# Machine-learning estimates for possibly hypothetical materials (not calculations)

Q: What does ML-DFT (r2SCAN) give for a neutral Pt vacancy in Mn2Pd7Pt3 (space group Fmmm) (Pt-rich)?
A: The defect formation energy is 1.48 eV.

Task: estimate the ML-r²SCAN+rVV10 result for a neutral bismuth vacancy defect (VBi) in Sr9Bi2Te6 (space group P-3m1) (Bi-rich).
Answer: defect formation energy 3.24 eV

Q: What does ML-DFT (r2SCAN) give for a neutral oxygen vacancy defect (VO) in In3Sc5O12 (space group Ia-3d) (O-rich)?
A: The defect formation energy is 4.53 eV.

Task: estimate the ML-DFT (r2SCAN) result for a neutral O vacancy in Tl3VO7 (space group C2221) (O-rich).
Answer: defect formation energy 0.74 eV